Machine-learning estimates for known or invented materials (not first-principles results):

With ML-DFT (r2SCAN), we obtain for Zr8CoSn7Ge7S in C2 a predicted band gap of 0.00 eV.